crystal; symmetry; system; theory; remark; result
HfNi2Ga/AlN(10-10) interface; -; -; ML-DFT-r2SCAN; -; interface energy 1.70 J/m²
BeCu2NpTe4; P-42m; -; ML-DFT-HSE06; -; estimated bandgap 0.68 eV
Td-WTe2/single-layer MoSe2; -; -; ML-r²SCAN+rVV10 with HSE06 band edges; this method failed a lab check; n-type Schottky barrier height 0.84 eV
RbNaV2O6; C2/c; (010) surface; ML-DFT-r2SCAN; -; IP 6.66 eV